BL TaFeSe<sub>3</sub>
functional: ML-r²SCAN+rVV10
remark: this method failed a lab check
work of adhesion: 0.315 J m⁻²